Estimated by a model fitted to DFT

HfSiO4 (No. 141), defect pair of a substitutional Sn impurity at the Hf site and a substitutional Y impurity at the Si site | ML-DFT-HSE06 | E_bind for neutral defects (positive means attraction): 0.48 eV
HfO2 (Pca21), F on O's site next to interstitial Co | ML-DFT-HSE06 (remark: shallow levels aren't counted) | ε(2+/1+) − Ev: 4.17 eV
4H-SiC (P63mc), Te on Si's site next to interstitial Mn | surrogate DFT-HSE06 | E_bind for Te_Si^{•} + Mn_i^{×} → (Te_Si–Mn_i)^{•} (positive means attraction): 0.89 eV
zinc-blende SiGe (No. 216), defect pair of a substitutional Mg impurity at the Ge site and a substitutional N impurity at the Si site, chemically ordered alloy | ML-predicted DFT-HSE06 | E_bind for Mg_Ge′′ + N_Si^{•} → (Mg_Ge–N_Si)′ (positive means attraction): 1.97 eV
GeO2 (No. 152), Ag diffusing interstitially, α-quartz, neutral charge state | estimated DFT-r2SCAN | migration barrier: 0.2 eV
beta-Si3N4 (P63/m), C on Si's site next to Sc on Si's site | surrogate DFT-HSE06 | E_bind for neutral defects (positive means attraction): 1.4 eV
Si (No. 227), As diffusing interstitially, diamond-cubic, 3+ charge state | ML-DFT-HSE06 | migration barrier: 1.41 eV
α-quartz SiO2 (P3221), F on O's site next to S on O's site | surrogate DFT-HSE06 | E_bind for neutral defects (positive means attraction): 0.53 eV
wurtzite GaN, defect pair of a substitutional Ge impurity at the Ga site and a substitutional Nb impurity at the Ga site | estimated DFT-HSE06 | E_bind for Ge_Ga^{•} + Nb_Ga^{×} → (Ge_Ga–Nb_Ga)^{•} (positive means attraction): 0.08 eV
zinc-blende ZnS, defect pair of a substitutional F impurity at the S site and a substitutional Si impurity at the Zn site | ML-estimated DFT-HSE06 (remark: shallow levels aren't counted) | ε(1+/1−) − Ev: 2.9 eV
α-Al2O3 (No. 167), defect pair of a substitutional Ga impurity at the Al site and a substitutional N impurity at the O site | ML-predicted DFT-HSE06 | E_bind for Ga_Al^{×} + N_O′ → (Ga_Al–N_O)′ (positive means attraction): 0.24 eV
YOF (No. 166), diffusion of Y-site Cd via Y vacancies, rhombohedral, 4- charge state | surrogate DFT-r2SCAN | migration barrier: 2.77 eV
TiC (No. 225), diffusion of Ti-site vanadium via Ti vacancies, rock-salt | surrogate DFT-r2SCAN | migration barrier: 5.04 eV
rutile SnO2 (No. 136), defect pair of a substitutional Ni impurity at the Sn site and the Sn vacancy | estimated DFT-HSE06 (remark: shallow levels aren't counted) | Ec − ε(2−/3−): 0.13 eV
ZrO2 (No. 137), Sb diffusing interstitially, tetragonal, 1- charge state | surrogate DFT-HSE06 | migration barrier: 0.93 eV
β-Ga2O3 (No. 12), defect pair of a substitutional Mg impurity at the Ga site and the Co interstitial | ML-estimated DFT-HSE06 (remark: shallow levels aren't counted) | ε(2+/1+) − Ev: 0.32 eV
zinc-blende GaP, defect pair of a substitutional Fe impurity at the Ga site and the Ga vacancy | ML-predicted DFT-HSE06 (remark: shallow levels aren't counted) | ε(2−/3−) − Ev: 1.25 eV
cubic Y2O3, defect pair of a substitutional Zn impurity at the Y site and the Be interstitial | ML-estimated DFT-HSE06 (remark: shallow levels aren't counted) | ε(2+/1+) − Ev: 0.42 eV
zinc-blende InP (No. 216), defect pair of a substitutional B impurity at the In site and a substitutional Ga impurity at the P site | ML-estimated DFT-HSE06 | E_bind for B_In^{×} + Ga_P^{••••} → (B_In–Ga_P)^{••••} (positive means attraction): 0.95 eV
cubic Sc2O3, defect pair of a substitutional Sr impurity at the Sc site and the N interstitial | ML-DFT-HSE06 | E_bind for Sr_Sc′ + N_i′′ → (Sr_Sc–N_i)′′′ (positive means attraction): -0.22 eV
c-BAs, defect pair of a substitutional Cl impurity at the As site and the F interstitial | ML-estimated DFT-HSE06 | E_bind for Fermi energy at the conduction band edge (positive means attraction): 0.94 eV
diamond-cubic Ge (Fd-3m), Se on Ge's site next to interstitial Ge | estimated DFT-HSE06 | E_bind for Se_Ge^{••} + Ge_i^{×} + 2 e⁻ → (Se_Ge–Ge_i)^{×} (positive means attraction): 1.09 eV
2H-WS2, defect pair of a substitutional Cd impurity at the W site and the Cu interstitial | ML-DFT-HSE06 (remark: shallow levels aren't counted) | Ec − ε(0/1−): 1.28 eV
α-SnO (P4/nmm), K on Sn's site next to Zn on Sn's site | ML-estimated DFT-HSE06 (remark: shallow levels aren't counted) | ε(0/1−) − Ev: 0.15 eV
TiSrO3 (No. 140), diffusion of O-site As via O vacancies, tetragonal, 1+ charge state | ML-estimated DFT-r2SCAN | migration barrier: 1.42 eV
C (Fd-3m), Se on C's site next to interstitial Cr | estimated DFT-HSE06 | E_bind for Se_C^{×} + Cr_i^{×} → (Se_C–Cr_i)^{×} (positive means attraction): 2.7 eV
2H-MoS2 (No. 194), defect pair of a substitutional Na impurity at the Mo site and a substitutional Se impurity at the S site | estimated DFT-HSE06 (remark: shallow levels aren't counted) | ε(2−/3−) − Ev: 1.07 eV
CaF2 (Fm-3m), N on F's site next to Nb on Ca's site | ML-DFT-HSE06 | E_bind for N_F^{••} + Nb_Ca^{•••} → (N_F–Nb_Ca)^{•••••} (positive means attraction): -1.39 eV
bixbyite In2O3 (No. 206), defect pair of a substitutional Be impurity at the In site and the In vacancy | estimated DFT-HSE06 (remark: shallow levels aren't counted) | ε(0/1−) − Ev: 1.72 eV
wurtzite AlN (P63mc), Sc on Al's site next to Si on N's site | surrogate DFT-HSE06 (remark: shallow levels aren't counted) | ε(3+/2+) − Ev: 1.03 eV
ZrHfO4 (No. 7), defect pair of a substitutional In impurity at the Zr site and a substitutional Mg impurity at the Hf site, chemically ordered alloy | surrogate DFT-HSE06 (remark: shallow levels aren't counted) | Ec − ε(1+/0): 4.87 eV
rutile TiO2 (No. 136), defect pair of the Be interstitial and the Cr interstitial | ML-DFT-HSE06 | E_bind for Be_i^{•} + Cr_i^{×} → (Be_i–Cr_i)^{•} (positive means attraction): 0.27 eV